# Learned estimates of DFT results

Task: estimate the ML-r²SCAN+rVV10 result for a-(HfO₂)₀.₆₃₆(La₂O₃)₀.₃₂₅(PbO)₀.₀₄ (remark: a learned potential made the glass).
Answer: Young's modulus 101 GPa

Task: estimate the ML-r²SCAN+rVV10 result for amorphous As75Se25 (remark: a learned potential made the glass).
Answer: Young's modulus 22 GPa

Task: estimate the ML-r²SCAN+rVV10 result for a-Al₀.₅₄Bi₀.₄₆O₀.₉₁₃N₀.₃₉₁ (remark: a learned potential made the glass).
Answer: Young's modulus 91 GPa

Task: estimate the ML-r²SCAN+rVV10 result for a-(SiO₂)₀.₇₉₂(CaO)₀.₁₀₄(B₂O₃)₀.₀₄₂(TiO₂)₀.₀₆₂ (remark: a learned potential made the glass).
Answer: Young's modulus 59 GPa

Q: What does ML-r²SCAN+rVV10 give for a-Hf₀.₇₈Al₀.₂₂O₁.₂₆N₀.₄₂ (remark: a learned potential made the glass)?
A: The Young's modulus is 163 GPa.

Task: estimate the ML-r²SCAN+rVV10 result for a-(HfO₂)₀.₈₁₇(La₂O₃)₀.₁₁₈(Al₂O₃)₀.₀₆₅ (remark: a learned potential made the glass).
Answer: Young's modulus 129 GPa

Task: estimate the ML-r²SCAN+rVV10 result for a-(SiO₂)₀.₆₃(MgO)₀.₂₆₅(La₂O₃)₀.₁₀₅ (remark: a learned potential made the glass).
Answer: Young's modulus 81 GPa

Q: What does ML-r²SCAN give for amorphous Fe65Co15Si10B10 (remark: a learned potential made the glass; the modulus is about 15% above a fully relaxed glass's)?
A: The Young's modulus is 161 GPa.

Q: What does ML-r²SCAN+rVV10 give for melt-quenched amorphous In2O3-P2O5 (molar ratio 55:45) (remark: a learned potential made the glass)?
A: The Young's modulus is 74 GPa.

Task: estimate the ML-r²SCAN+rVV10 result for a-Ga₃₈Te₃₀Se₃₂ (remark: a learned potential made the glass).
Answer: Young's modulus 31 GPa

Task: estimate the ML-r²SCAN+rVV10 result for a-(CaO)₀.₇₂(HfO₂)₀.₂₈ (remark: a learned potential made the glass).
Answer: Young's modulus 85 GPa

Q: What does ML-r²SCAN+rVV10 give for a-(ZnO)₀.₆₇₄(SnO₂)₀.₂₃₉(La₂O₃)₀.₀₈₇ (remark: a learned potential made the glass)?
A: The Young's modulus is 98 GPa.

Task: estimate the ML-r²SCAN+rVV10 result for amorphous Se60Si33In7 oxide (remark: a learned potential made the glass).
Answer: Young's modulus 45 GPa

Q: What does ML-r²SCAN+rVV10 give for amorphous La67Mg21Zr12 oxide (remark: a learned potential made the glass)?
A: The Young's modulus is 89 GPa.

Q: What does ML-r²SCAN+rVV10 give for a-In₇₀Al₈Te₂₂ (remark: a learned potential made the glass)?
A: The Young's modulus is 36 GPa.

Q: What does ML-r²SCAN+rVV10 give for a-Si₈₁C₁₂N₇ (at.%, 2.502 g/cc) (remark: a learned potential made the glass)?
A: The Young's modulus is 144 GPa.

Q: What does ML-r²SCAN+rVV10 give for a-(Y₂O₃)₀.₈₂(Bi₂O₃)₀.₁₁(Ta₂O₅)₀.₀₇ (remark: a learned potential made the glass)?
A: The Young's modulus is 103 GPa.

Q: What does ML-r²SCAN+rVV10 give for a-Hf₁₈O₃₆H₄₆ (2.080 g/cc) (remark: a learned potential made the glass)?
A: The Young's modulus is 113 GPa.

Task: estimate the ML-r²SCAN result for Fe₆₄Cr₁₂Co₇P₁₇ metallic glass (remark: a learned potential made the glass; the modulus is about 15% above a fully relaxed glass's).
Answer: Young's modulus 144 GPa

Task: estimate the ML-r²SCAN+rVV10 result for a-Si₀.₅₉Bi₀.₂₇B₀.₁₄O₀.₈₀₆N₀.₆₅₉ (remark: a learned potential made the glass).
Answer: Young's modulus 92 GPa

Q: What does ML-r²SCAN give for Zr₄₂Ca₂₆Ta₁₈Ti₁₄ metallic glass (remark: a learned potential made the glass; the modulus is about 15% above a fully relaxed glass's)?
A: The Young's modulus is 43 GPa.

Q: What does ML-r²SCAN+rVV10 give for a-(ZrO₂)₀.₅₈₃(Ta₂O₅)₀.₁₈₅(Sc₂O₃)₀.₁₃₉(MgO)₀.₀₉₃ (remark: a learned potential made the glass)?
A: The Young's modulus is 125 GPa.

Q: What does ML-r²SCAN give for Co₆₂Fe₁₃B₂₅ metallic glass (remark: a learned potential made the glass; the modulus is about 15% above a fully relaxed glass's)?
A: The Young's modulus is 192 GPa.

Task: estimate the ML-r²SCAN+rVV10 result for a-Si₀.₆₂Al₀.₂₂Hf₀.₁₆O₀.₈₄₉N₀.₆₉₄ (remark: a learned potential made the glass).
Answer: Young's modulus 157 GPa

Q: What does ML-r²SCAN+rVV10 give for amorphous Hf62Si24Ti10Al4 oxide (remark: a learned potential made the glass)?
A: The Young's modulus is 119 GPa.

Task: estimate the ML-r²SCAN+rVV10 result for amorphous Si76Mg15Ge9 oxide (remark: a learned potential made the glass).
Answer: Young's modulus 68 GPa

Q: What does ML-r²SCAN+rVV10 give for a-(TeO₂)₀.₆₂(ZnO)₀.₂(HfO₂)₀.₁(SiO₂)₀.₀₈ (remark: a learned potential made the glass)?
A: The Young's modulus is 54 GPa.

Q: What does ML-r²SCAN+rVV10 give for a-Ge₅Si₁₃Te₂₈Se₅₄ (remark: a learned potential made the glass)?
A: The Young's modulus is 14 GPa.

Task: estimate the ML-r²SCAN+rVV10 result for amorphous Hf64Sr36 oxynitride with 5% N (remark: a learned potential made the glass).
Answer: Young's modulus 99 GPa

Task: estimate the ML-r²SCAN+rVV10 result for a-(HfO₂)₀.₆₁₉(SiO₂)₀.₃₅₁(Al₂O₃)₀.₀₃₁ (remark: a learned potential made the glass).
Answer: Young's modulus 112 GPa

Q: What does ML-r²SCAN+rVV10 give for a-(Ta₂O₅)₀.₃₀₇(SrO)₀.₅₇₅(HfO₂)₀.₁₁₈ (remark: a learned potential made the glass)?
A: The Young's modulus is 72 GPa.

Q: What does ML-r²SCAN give for a-Ni₅₂Ir₂₇Si₃N₁₈ (remark: a learned potential made the glass; the modulus is about 15% above a fully relaxed glass's)?
A: The Young's modulus is 129 GPa.